# Machine-learning estimates for real and hypothetical materials (not simulated directly)

[ML-r2SCAN] TiAgAl (Imma): formation enthalpy = -0.2 eV/atom
[ML-r2SCAN+D4] SbSeBr (P3m1): lattice contribution to the thermal conductivity at room temperature (directional average, single isotope per element, r2SCAN + BTE) = 1.9 W m⁻¹ K⁻¹
[ML-r2SCAN] NaBe2V3O10 (sodium beryllium vanadium oxide) (P-4n2): me* = 8 mₑ
[ML-r2SCAN] K2RbPuNb2O8 (P1): electronic dielectric constant = 4.2
[ML-r2SCAN with hybrid band edges] Si with a Zr0.9Sc0.1O1.95 overlayer (remark: a learned potential made the glass; this method failed a lab check): electron injection barrier = 1.1 eV
[ML-r2SCAN] intermetallic SrNiAl3 (I4mm): bulk resistivity at room temperature = 15 μΩ-cm
[ML-r2SCAN+U] La2CoTiO6 (lanthanum cobalt titanium oxide) (Cmc21), neutral vacant La site, lanthanum-rich environment: defect formation energy = 10.2 eV
[ML-r2SCAN+rVV10] amorphous Zn41Sn31In28 oxide (remark: a learned potential made the glass): mass per unit volume = 6.4 g/cm³
[ML-r2SCAN] La4As3N (P-43m): direction-averaged coefficient of linear thermal expansion (CLTE) at room temperature = 8 ppm/°C
[ML-r2SCAN] amorphous Zr56Co27Ni17 (remark: a learned potential made the glass; the modulus is about 15% above a fully relaxed glass's): Young's modulus (Y) = 82 GPa
[ML-r2SCAN+rVV10] amorphous Ge35Se30S35 (remark: a learned potential made the glass): mass per unit volume = 3.5 g/cm³
[an ML model of a dielectric-dependent hybrid+SOC] junction between KTa0.75Nb0.25O3 and LaAl0.5Lu0.5O3, coherently strained to (001)-oriented SrTiO3 (remark: this method failed a lab check): band offset VBM(first layer) − VBM(second layer) = -0.4 eV
[ML-r2SCAN+rVV10 with HSE06 band edges] Ba2GeSb4S10 (P42/mbc), O on Sb's site (remark: further charges may be stable): transition level ε(0/+) measured from the VBM = 0.5 eV
[ML-r2SCAN with HSE06 band edges] Ag2ZnSiTe2Se2 (C2), vacant Si site, under the most favorable growth conditions for the defect (remark: further charges may be stable): formation energy with the Fermi level at midgap = 2.0 eV
[ML-r2SCAN] Ba2Ag3GaGe4 (barium silver gallium germanide) (P-4m2), (100)-oriented surface: work function φ = 3.6 eV
[ML-r2SCAN+U] Zn3Co3Cu2Si5O18 (R-3m), calculated at 300 K: κL (isotopically pure) = 5 W m⁻¹ K⁻¹